Machine-learning estimates, not calculations

ML-r2SCAN+rVV10 run on P63/mmc Co(0001) on P-4m2 CdZnTe2(112) [zincblende (110)] (remark: this method failed a lab check: work of separation) finished: work of separation = 1.38 J/m²
ML-r2SCAN+rVV10 run on Zr(0001) on SiC(10−10) (4H type) (remark: this method failed its lab check) finished: work of separation = 4.24 J/m²
ML-r2SCAN+rVV10 run on Fm-3m Co2MnSi(110) on P4/nmm BaHI(001) (remark: this method failed a lab check: work of separation) finished: work of separation = 0.42 J/m²
ML-r2SCAN+rVV10 run on P4_2/mnm TaO2(101) on Pnna BiNbO4(100) (remark: this method failed a lab check: work of separation) finished: work of separation = 2.11 J/m²
ML-r2SCAN+rVV10 run on P2_1/c MoO2(010) on P6_3/mmc Hf(10-11) finished: work of separation = 3.92 J/m²
ML-r2SCAN+rVV10 run on P-6m2 MoP(10-10) on P4/mmm FePt(001) finished: work of separation = 4.33 J/m²
ML-r2SCAN+rVV10 run on I4/m Nb5Te4(100) on R-3m Sb(0001) finished: work of separation = 0.2 J/m²
ML-r2SCAN+rVV10 run on Pbam Ru5Si3(010) on I4/mmm Ba4As2O(001) (remark: this method failed a lab check: work of separation) finished: work of separation = 1.91 J/m²
ML-r2SCAN+rVV10 run on Pa-3 PdAs2(100) on Fd-3m LaNi2(100) finished: work of separation = 2.58 J/m²
ML-r2SCAN+rVV10 run on P4/mmm CoPt(001) on Pm-3m BaSnO3(100) (remark: this method failed a lab check: work of separation) finished: work of separation = 2.1 J/m²
ML-r2SCAN+rVV10 run on P6/mmm YGa2(10-11) on P63/mmc Ti2GaN(0001) finished: work of separation = 3.33 J/m²
ML-r2SCAN+rVV10 run on R-3m KPrO2(10-14) on P-4m2 CdZnTe2(100) [zincblende (110)] finished: work of separation = 0.47 J/m²